Task: estimate the ML-r2SCAN result for lithium nitridotungstate [No. 137] (at a temperature of 300 K).
Answer: lattice thermal conductivity κ_pure of isotopically pure material 9.5 W m-1 K-1

Q: What does ML-r2SCAN give for Na2Cu(Y2O4)2 [Pnma] (at 300 K)?
A: The lattice thermal conductivity κ_pure of isotopically pure material is 3.07 W m-1 K-1.

Q: What does ML-r2SCAN give for GaSn2Ge18As9 [No. 64] (at a temperature of 300 K)?
A: The lattice thermal conductivity κ_pure of isotopically pure material is 5.7 W m-1 K-1.

Q: What does ML-r2SCAN+U give for magnesium orthovanadate [No. 64] (at a temperature of 300 K)?
A: The lattice thermal conductivity κ_pure of isotopically pure material is 10.2 W m-1 K-1.

Q: What does ML-r2SCAN+rVV10 give for MgPtCl6 [No. 163] (at a temperature of 300 K)?
A: The lattice thermal conductivity κ_pure of isotopically pure material is 2.99 W m-1 K-1.

Task: estimate the ML-r2SCAN result for CdCa5O6 [No. 12].
Answer: isotropic average of the lattice thermal conductivity tensor at 300 K without isotopic disorder (phonon Boltzmann equation, r2SCAN meta-GGA) 8.0 W m-1 K-1

Task: estimate the ML-r2SCAN result for Ca2Si [Fm-3m] (temperature: 300).
Answer: isotropic average of the lattice thermal conductivity tensor at 300 K without isotopic disorder (phonon Boltzmann equation, r2SCAN meta-GGA) 8.9 W m-1 K-1

Task: estimate the ML-r2SCAN result for Cu2Al2OS3 [C2].
Answer: isotropic average of the lattice thermal conductivity tensor at 300 K without isotopic disorder (phonon Boltzmann equation, r2SCAN meta-GGA) 4.5 W m-1 K-1